Estimates, from a fitted model

Table. ML-estimated thermal conductivity λ [W/(m K)].
FeCuTeI, 2.8
Cd0.97Mg0.03Te, 3.2
LaPSe4, 1.2
ScB0.92Al0.08O3, 16
CsBaF3, 1.5
CsY(WO4)2, 2.5
Sc0.48Nd1.52Si2O7, 1.9
CuTe2Pd, 14
Al4CCl6O, 1.8
MgAsS3, 2.2
Pb0.09Sn0.91S, 0.8
CrCuTe2 [R3m, No. 160], 1.3
B4.222C0.3O0.7, 58
LiBiRh, 18
NbCu3Se0.5S3.5, 2.8
AgBiP4O12, 1.4
Ba5B2Sb6, 1.1
CrGa3Sb4, 10
Li0.7Ag0.3InSe2 [Pna21, No. 33], 1.4
MnAsSe3, 3.4
KSm(WO4)2 [C2/c, No. 15], 2.7
LaGd2GaIn2O9, 2.9
CoCuSe2, 5.5
B0.25Si0.75, 42